Output of a DFT surrogate for known or invented materials (not simulated directly)

[ML-r2SCAN+rVV10] rhombohedral RbHoSe2(10-14)/tetragonal HgCdTe2(100) [zincblende (110)] interface (remark: this method failed a lab check): interfacial work of separation = 0.38 J/m2
[ML-r2SCAN+rVV10] MoSi2-type TaNi2(001)/hexagonal Cr2AlC(0001) interface (remark: this method failed a lab check): interfacial work of separation = 5.40 J/m2
[ML-r2SCAN+rVV10] P63/mmc PtSn(10-10) on P213 RuSi(110) (remark: this method failed a lab check): interfacial work of separation = 2.38 J/m2
[ML-r2SCAN+rVV10] delafossite PtCoO2(01-12)/tetragonal TiAl3(112) interface (remark: this method failed a lab check): interfacial work of separation = 3.24 J/m2
[ML-r2SCAN+rVV10] rhombohedral Bi(0001)/tetragonal Sr4As2O(001) interface (remark: this method failed a lab check): interfacial work of separation = 0.54 J/m2
[ML-r2SCAN+rVV10] cubic GaAs(110)/palmierite-type Ba3V2O8(0001) interface (remark: this method failed a lab check): interfacial work of separation = 0.24 J/m2
[ML-r2SCAN+rVV10] pyrochlore Lu2Sn2O7(110)/fluorite CaF2(111) interface (remark: this method failed a lab check): interfacial work of separation = 0.77 J/m2
[ML-r2SCAN+rVV10] cubic RbCl(100)/triclinic In4Sn3O12(01-1) interface (remark: this method failed a lab check): interfacial work of separation = 0.55 J/m2
[ML-r2SCAN+rVV10] P42/mnm IrO2(110) on P21/m PbTi3O7(001) (remark: this method failed a lab check): interfacial work of separation = 1.71 J/m2
[ML-r2SCAN+rVV10] CsCl-type SmRh(110)/tetragonal InGaAs2(100) [zincblende (110)] interface (remark: this method failed a lab check): interfacial work of separation = 1.98 J/m2
[ML-r2SCAN+rVV10] orthorhombic LaAsTe(001)/rock-salt CdO(100) interface (remark: this method failed a lab check): interfacial work of separation = 1.14 J/m2
[ML-r2SCAN+rVV10] Fd-3m LaNi2(110) on P63mc BeO(0001)A (remark: this method failed a lab check): interfacial work of separation = 2.05 J/m2
[ML-r2SCAN+rVV10] rock-salt LiF(100)/monoclinic Cu2SiSe3(010) interface (remark: this method failed a lab check): interfacial work of separation = 0.28 J/m2
[ML-r2SCAN+rVV10] P63/mmc Ti2GaN(0001) on Fm-3m Li2Se(110) (remark: this method failed a lab check): interfacial work of separation = 1.52 J/m2
[ML-r2SCAN+rVV10] trigonal Mg4Ta2O9(0001)/rhombohedral NiCl2(0001) interface (remark: this method failed a lab check): interfacial work of separation = 0.35 J/m2
[ML-r2SCAN+rVV10] NiAs-type RhTe(10-10)/β′-TaRu(101) interface (remark: this method failed a lab check): interfacial work of separation = 2.61 J/m2